compound, method, remark, modulus of elasticity [GPa]
amorphous 70.1BaO–29.9Al2O3 (mol%), ML-r2SCAN+rVV10, a learned potential made the glass, 57